Machine-learning estimates, not calculations

hexagonal Hf2S(0001)/hexagonal Co(0001) interface | estimated r2SCAN+rVV10 | work of separation (WoS) 4.49 J/m²
cubic Ca(111)/monoclinic Nb2Se(001) interface | estimated r2SCAN+rVV10 | work of separation (WoS) 1.35 J/m²
B2 TiTc(100)/hexagonal YB2(10-11) interface | estimated r2SCAN+rVV10 | work of separation (WoS) 4.36 J/m²
NaCl-type HoS(100)/kagome CoSn(0001) interface | estimated r2SCAN+rVV10 | work of separation (WoS) 2 J/m²
tetragonal Zr2Si(001)/α-Al(100) interface | estimated r2SCAN+rVV10 | work of separation (WoS) 3.54 J/m²
tetragonal Nb5Si3(110)/hexagonal TiSe(10-10) interface | estimated r2SCAN+rVV10 | work of separation (WoS) 2.1 J/m²
ZrSi2-type HfGe2(010)/orthorhombic Bi2GeO5(100) interface | estimated r2SCAN+rVV10 (remark: this method failed a lab check: work of separation) | work of separation (WoS) 2.73 J/m²
P63/mmc V2AlC(0001) on I4/mcm Hf2Ge(101) | estimated r2SCAN+rVV10 | work of separation (WoS) 3.93 J/m²
CsCl-type NdHg(100)/tetragonal Pd4Se(001) interface | estimated r2SCAN+rVV10 | work of separation (WoS) 4.1 J/m²
Ni(111)/YPO4(100) interface | estimated r2SCAN+rVV10 (remark: this method failed a lab check: a work of adhesion's change between two substrates) | interfacial cleavage energy 0.9 J/m²
Fm-3m Pd(100) on Pm-3m TiIr3(111) | estimated r2SCAN+rVV10 | work of separation (WoS) 4.4 J/m²
P4/mmm PdHg(101) on Pmmn Ag3Sn(021) | estimated r2SCAN+rVV10 | work of separation (WoS) 1.91 J/m²